Approximate values from a learned model for real and hypothetical materials (not first-principles results):

[ML-r2SCAN+rVV10] triclinic C₁₅H₁₆ClNO₂S (P1̄, No. 2): minimum lattice thermal conductivity = 0.89 W/(m K)
[ML-r2SCAN] monoclinic Y₂₁Ga₂₁Ni₁₈MoPd₁₀ (Cm, No. 8) (remark: probably metallic, and in good metals electrons carry most of the heat): minimum lattice thermal conductivity = 0.780 W/(m K)
[ML-r2SCAN] orthorhombic Ta₃ZnGaCu₄Ir₃ (Imm2, No. 44) (remark: probably metallic, and in good metals electrons carry most of the heat): minimum lattice thermal conductivity = 0.86 W/(m K)
[ML-r2SCAN] tetragonal strontium copper fluoride (SrCu₂F₈) (I4̄, No. 82): minimum lattice thermal conductivity = 0.606 W/(m K)